Surrogate-model predictions

surrogate r2SCAN+rVV10 gives a cubic SrTl(111)/cubic V3Ge(111) stack a work of separation of 2.14 J/m².
surrogate r2SCAN+rVV10 predicts that a cubic SrMg(100)/hexagonal SrCuAs(10-10) stack (remark: this method failed a lab check: work of separation) has a work of separation of 1.37 J/m².